# Neural-network predictions for known or invented materials (not simulated directly)

[an ML model of a dielectric-dependent hybrid with spin–orbit coupling] PbTiO3/CaZrO3 interface on SrZr0.75Sn0.25O3(001) (remark: this method failed a lab check): hole barrier from the first layer into the second = 1.48 eV
[an ML model of a dielectric-dependent hybrid with spin–orbit coupling] BaGe0.5Sn0.5O3/LaScO3 interface on KTaO3(001) (remark: this method failed a lab check): hole barrier from the first layer into the second = -0.28 eV
[an ML model of a dielectric-dependent hybrid with spin–orbit coupling] Ag0.5K0.5SbO3/KTaO3 interface on KNbO3(001) (remark: this method failed a lab check): hole barrier from the first layer into the second = 0.60 eV
[an ML model of a dielectric-dependent hybrid with spin–orbit coupling] β-Al1.25Ga0.75O3/β-Al0.75In0.25GaO3 on β-Ga2O3(001) (remark: this method failed a lab check): hole barrier from the first layer into the second = -0.15 eV
[an ML model of a dielectric-dependent hybrid with spin–orbit coupling] β-Al1.25Ga0.75O3/β-In0.25Ga1.75O3 on β-AlGaO3(−201) (remark: this method failed a lab check): hole barrier from the first layer into the second = -0.50 eV
[an ML model of a dielectric-dependent hybrid with spin–orbit coupling] β-Al0.25Ga1.75O3/β-Al0.75In0.5Ga0.75O3 on β-Al1.25Ga0.75O3(−201) (remark: this method failed a lab check): hole barrier from the first layer into the second = -0.39 eV
[an ML model of a dielectric-dependent hybrid with spin–orbit coupling] BaSnO3/LaScO3 interface on NdScO3(001) (remark: this method failed a lab check): hole barrier from the first layer into the second = -0.67 eV
[an ML model of a dielectric-dependent hybrid with spin–orbit coupling] Pb0.5Ba0.5ZrO3/BaTiO3 interface on K0.5Na0.5TaO3(001) (remark: this method failed a lab check): hole barrier from the first layer into the second = 0.47 eV
[an ML model of a dielectric-dependent hybrid with spin–orbit coupling] NaNbO3/BaSnO3 interface on Ba0.5Pb0.5TiO3(001) (remark: this method failed a lab check): hole barrier from the first layer into the second = 0.59 eV
[an ML model of a dielectric-dependent hybrid with spin–orbit coupling] β-Ga0.5Al1.5O3/β-Ga2O3 interface on β-AlGaO3(010) (remark: this method failed a lab check): hole barrier from the first layer into the second = -0.14 eV
[an ML model of a dielectric-dependent hybrid with spin–orbit coupling] β-Ga1.75In0.25O3/β-AlGaO3 interface on β-Al0.75Ga1.25O3(001) (remark: this method failed a lab check): hole barrier from the first layer into the second = 0.18 eV
[an ML model of a dielectric-dependent hybrid with spin–orbit coupling] LaScO3/Sr0.5Pb0.5Zr0.25Ti0.75O3 interface on BiScO3(001) (remark: this method failed a lab check): hole barrier from the first layer into the second = -0.86 eV
[an ML model of a dielectric-dependent hybrid with spin–orbit coupling] β-Ga0.75Al1.25O3/β-Al0.5In0.25Ga1.25O3 interface on β-Ga2O3(010) (remark: this method failed a lab check): hole barrier from the first layer into the second = -0.16 eV
[an ML model of a dielectric-dependent hybrid with spin–orbit coupling] β-Al0.25In0.25Ga1.5O3/β-AlGa0.75In0.25O3 interface on β-Ga2O3(010) (remark: this method failed a lab check): hole barrier from the first layer into the second = 0.09 eV
[an ML model of a dielectric-dependent hybrid with spin–orbit coupling] YInO3/SrGe0.75Hf0.25O3 interface on BaSnO3(001) (remark: this method failed a lab check): hole barrier from the first layer into the second = -0.07 eV
[an ML model of a dielectric-dependent hybrid with spin–orbit coupling] AgNbO3/SrSn0.75Hf0.25O3 interface on K0.5Ag0.5TaO3(001) (remark: this method failed a lab check): hole barrier from the first layer into the second = 1.42 eV